Task: estimate the ML-r2SCAN meta-GGA result for a Ca3Y6AtO14(001) slab (space group I-4m2).
Answer: IP 4.81 eV

Q: What does ML-r2SCAN+rVV10 give for a Ba5Lu2I2O16(110) slab (space group C2/c)?
A: The IP is 4.27 eV.

Task: estimate the ML-r2SCAN+rVV10 result for the (11-1) surface of LaSbO4 (space group P21/c).
Answer: IP 6.78 eV

Task: estimate the ML-r2SCAN+rVV10 result for the (001) surface of CaYBiSe4 (space group Pnma).
Answer: IP 5.79 eV

Task: estimate the ML-r2SCAN meta-GGA result for a SrTb2Te4(100) slab (space group Pnma) (remark: 4f levels left out).
Answer: IP 4.85 eV

Q: What does ML-r2SCAN+rVV10 give for the (110) facet of CrO(PO4) (space group P4/n)?
A: The IP is 7.70 eV.

Task: estimate the ML-r2SCAN meta-GGA result for a Mg6HgTe5S2(102) slab (space group Pbca).
Answer: IP 5.79 eV

Q: What does ML-r2SCAN meta-GGA give for a SeO3(001) slab (space group P212121)?
A: The IP is 9.52 eV.

Task: estimate the ML-r2SCAN+U result for the (131) surface of NiRuNbO6 (space group Cmmm).
Answer: IP 6.47 eV

Task: estimate the ML-r2SCAN meta-GGA result for a BeSiAs2(101) slab (space group P-42c).
Answer: IP 5.14 eV

Task: estimate the ML-r2SCAN meta-GGA result for a spinel Ti3N4(100) slab.
Answer: IP 5.26 eV

Task: estimate the ML-r2SCAN+U result for an OsPt3O8(100) slab (space group P21/c).
Answer: IP 6.41 eV

Task: estimate the ML-r2SCAN meta-GGA result for a Ti3O3N2(111) slab (space group Cmcm).
Answer: IP 6.26 eV

Task: estimate the ML-r2SCAN meta-GGA result for a BaGa4O7(110) slab (space group Pnma).
Answer: IP 6.05 eV

Task: estimate the ML-r2SCAN meta-GGA result for a Na2Si3O7·H2O(10-2) slab (space group P21/c).
Answer: IP 6.39 eV

Q: What does ML-r2SCAN meta-GGA give for a BaYIO6(11-22) slab (space group P312)?
A: The IP is 6.05 eV.

Task: estimate the ML-r2SCAN meta-GGA result for a RbReO4(112) slab (space group I41/amd).
Answer: IP 7.87 eV

Q: What does ML-r2SCAN meta-GGA give for the (201) facet of ordoñezite (ZnSb2O6)?
A: The IP is 7.47 eV.

Task: estimate the ML-r2SCAN meta-GGA result for an Ac3AsS3(110) slab (space group P41).
Answer: IP 4.35 eV

Task: estimate the ML-r2SCAN meta-GGA result for the (010) surface of CsY2CuSe4 (space group Cmcm).
Answer: IP 2.05 eV

Q: What does ML-r2SCAN+rVV10 give for a MgSn5Te6(100) slab (space group C2/m)?
A: The IP is 4.28 eV.

Task: estimate the ML-r2SCAN+D4 result for a Te2SO7(010) slab (space group Pmn21).
Answer: IP 8.50 eV

Q: What does ML-r2SCAN+rVV10 give for a Sr3TeO4(110) slab (space group Pmn21)?
A: The IP is 3.63 eV.

Q: What does ML-r2SCAN meta-GGA give for the (10-1) surface of Y2GeB2O8 (space group P21/c)?
A: The IP is 6.87 eV.